Rough figures, taken from calculations and perturbed at random

When Mg on the Al sublattice next to the Ga-on-Al substitution in θ-Al2O3 (C2/m) is calculated with approximate HSE06, the pair binding energy (Ga_Al(0) + Mg_Al(0) → Ga_Al–Mg_Al(0)) is -0.12 eV.

We ran approximate HSE06 on C on O's site next to Zr on Ga's site in β-Ga2O3 and found that its binding energy of the complex formed via C_O(-2) + Zr_Ga(+1) → C_O–Zr_Ga(-1) is 0.96 eV.

We ran approximate HSE06 on a single Si atom replacing Hf and an empty Hf lattice site side by side in Hf0.5Zr0.5O2 in hafnia's polar orthorhombic form, with Hf and Zr in alternate (001) planes (remark: the host may rearrange around Si_Hf–v_Hf(-1); Si_Hf–v_Hf(-4) may not be converged) and found that its transition level above valence band (-1/-4) is 2.06 eV.

When the Ga_Al-Ga_Al complex in wurtzite AlN (P63mc) is calculated with approximate HSE06, the binding energy in the neutral charge state is 0.05 eV.

We ran approximate HSE06 on substitutional As on the Ga sublattice beside substitutional As on the Ga sublattice in zinc-blende GaAs (remark: the host may rearrange around As_Ga–As_Ga(0)) and found that its thermodynamic charge transition level (+2/0) from the valence band is 0.53 eV.

When the H_i-O_i complex in bixbyite In2O3 is calculated with approximate HSE06, the E(+2/+1) − E_VBM is 0.46 eV.

We ran approximate HSE06 on Al at a Zn site next to the Ga vacancy in crystalline InGaZnO4, with Ga and Zn ordered in rows (remark: the host may rearrange around Al_Zn–v_Ga(+1); Al_Zn–v_Ga can rearrange into a lower defect; the host may rearrange around v_Ga(0); v_Ga can rearrange into a lower defect) and found that its complex binding energy, Al_Zn(+1) + v_Ga(0) → Al_Zn–v_Ga(+1) is 0.98 eV.

When the O_C-N_i pair in 4H-SiC is calculated with approximate HSE06 (remark: O_C–N_i(+1) can rearrange into a lower defect; O_C–N_i(0) can rearrange into a lower defect; O_C–N_i can rearrange into a lower defect), the thermodynamic charge transition level (+1/0) from the valence band is 1.76 eV.